These calculated values have been blurred a little, so none is exact

| crystal | system | functional | donor ionization energy (0/+) [eV] |
|---|---|---|---|
| diamond (C) | O substitutional neighboring an O substitutional | approximate HSE06 | 3.47 |